Surrogate-model predictions

| formula | system | functional | remark | result |
|---|---|---|---|---|
| monoclinic HfO2 | complex of the Ag_Hf substitutional defect and an extra H atom between lattice sites at nearest-neighbour separation | ML-predicted HSE06 | shallow levels aren't counted | CBM-referenced depth of ε(-2/-4) 0.8 eV |
| 4H-SiC | Co_i-F_i pair | surrogate HSE06 | shallow levels aren't counted | charge transition level (0/-1) below the conduction band minimum 0.21 eV |